Surrogate-model predictions.

| formula | symmetry | functional | electronic permittivity |
|---|---|---|---|
| BaHf(PO4)2 | C2/m | ML-r2SCAN | 2.82 |